Mg4Ni3 (C2/m), one nickel and one magnesium atom with their lattice sites swapped, charge: 0 / ML-r²SCAN / formation energy of a close antisite pair: 1.17 eV
Zr5Ti (P6/mmm), one titanium and one zirconium atom with their lattice sites swapped, charge: 0 / ML-r²SCAN / formation energy of a close antisite pair: 0.10 eV